Formula & Space group & Case & Functional & Remark & (0/-1) level's depth below the conduction band minimum [eV] \\
\hline
Bi4Cu3La3 & I-43d & Eu at the Bi position & ML-r²SCAN+rVV10 with HSE06 band edges & further charges may be stable & 0.39 \\
Y2SrSi3O10 & P-1 & F at the O position & ML-DD-RSH-CAM & further charges may be stable & 1.90 \\
YBa2BTe5 & Cmc2_1 & Si at the B position & ML-HSE06 hybrid DFT & further charges may be stable & 0.39 \\
SrLi4Ca3Sb4 & P63/mmc & Li vacancy & ML-HSE06 hybrid DFT & further charges may be stable & 1.01 \\
ordered W0.5Mo0.5Se2 & Cmm2 & Re at the W position & ML-r²SCAN+rVV10 with HSE06 band edges & further charges may be stable & 0.10 \\
BaAlBO3F2 & P-62c & Be at the Al position & ML-DD-RSH-CAM & further charges may be stable & 6.90 \\
BeGeAs2 & I-42d & antisite Ge on the As sublattice & ML-r²SCAN with HSE06 band edges & further charges may be stable & 1.08 \\
orthorhombic ZnAs & - & O at the As position & ML-HSE06 hybrid DFT & further charges may be stable & 0.66 \\
Li3BO3 & P21/c & N on O's site & ML-HSE06 hybrid DFT & further charges may be stable & 4.10 \\
BiAu3O6 & P-1 & N at the O position & ML-r²SCAN with HSE06 band edges & further charges may be stable & 0.49 \\
AlAg2BTe4 & I-4 & Ag-site vacancy & ML-HSE06 hybrid DFT & further charges may be stable & 1.99 \\
ordered BeGe0.5Si0.5P2 & I-4 & Ti at the Si position & ML-HSE06 hybrid DFT & further charges may be stable & 0.31 \\
AlSiSe3 & P-31m & Bi at the Se position & ML-r²SCAN+rVV10 with HSE06 band edges & further charges may be stable & 0.93 \\
V4TiSiO14 & P-1 & antisite vanadium on the Ti sublattice & ML-DD-RSH-CAM & further charges may be stable & 1.04 \\
ordered Zn0.75Cd0.25Te & I-42m & Zn-site vacancy & ML-r²SCAN+rVV10 with HSE06 band edges & further charges may be stable & 1.85 \\
Ba2ZnN2 & I4/mmm & Ni on Zn's site & ML-DD-RSH-CAM & further charges may be stable & 0.50 \\